# Neural-network predictions for materials that may not exist

We ran ML-r2SCAN on Pd3IrAs8 in R-3, rhombohedral and found that its spin polarization at EF is 7 %.

We ran ML-r2SCAN shifted to the HSE06 gap on V2In4Fe8CaO24 in P-3m1, trigonal and found that its zero-frequency electronic birefringence Δn(0) is 0.045.

We ran ML-r2SCAN shifted to the HSE06 gap on Sr2Co2F7 in C2/m and found that its long-wavelength refractive index is 1.489.

We ran ML-r2SCAN+rVV10 on RaGeF4 in P4/nmm, tetragonal and found that its T_Debye is 222 K.

When V2CdBaO7 in Pnma, orthorhombic is calculated with ML-r2SCAN shifted to the HSE06 gap, the photovoltaic efficiency limit of a 0.5 μm film from direct optical transitions is 0.0 %.

We ran ML-r2SCAN on Hf9Pt2P4 in P4/mbm and found that its interband ε2 at 0.5 eV is 68.

We ran ML-r2SCAN on SnAgLa6 in I4/mmm, tetragonal and found that its interband ε2 at 0.5 eV is 84.

We ran ML-r2SCAN on SnBi2Se5 in Pnma, orthorhombic and found that its cohesive energy (E_coh) is 2.98 eV per atom.